Compound & Symmetry & Method & ρ$_{0λ}$ along the best axis [×10⁻¹⁶ Ω m²] \\
\hline
PdNiAu & C2/m & ML-DFT-r2SCAN & 9.4 \\
Pt$_7$Pr$_3$As$_4$ & C2/m & ML-DFT-r2SCAN & 18.0 \\
Al$_3$ZnPt$_4$Ca$_2$ & P-4m2 & ML-DFT-r2SCAN & 14.4 \\
Ba5Pd2Ge & I4/mcm & ML-DFT-r2SCAN & 40.1 \\
Cu$_2$NiZr & Cmcm & ML-DFT-r2SCAN & 10.9 \\
Co$_2$Zn$_2$TaZr & R-3 & ML-DFT-r2SCAN & 21.0 \\
GaYCaC$_2$S & C2/m & ML-r2SCAN+rVV10 & 21.4 \\
Pt$_{12}$Rh$_3$Ru & P4/mmm & ML-DFT-r2SCAN & 5.62 \\
Sn$_4$AuPd$_3$Sc$_2$ & P-4m2 & ML-DFT-r2SCAN & 14.2 \\
VGeSi & P3$_2$12 & ML-DFT-r2SCAN & 16.3 \\
Au$_4$Cu$_2$La$_3$ & C2/m & ML-DFT-r2SCAN & 12.1 \\
La3Ga8 & Immm & ML-DFT-r2SCAN & 22.3 \\
TiZr$_3$Ra$_2$N$_5$ & Pm & ML-DFT-r2SCAN & 21.7 \\
Y8ZnTe4S3 & R-3m & ML-r2SCAN+rVV10 & 27.4 \\
ScNb$_3$Tl$_9$Si$_2$Pd$_9$ & Pbcm & ML-DFT-r2SCAN & 18.2 \\
HfPt$_3$Y & P4mm & ML-DFT-r2SCAN & 15.5 \\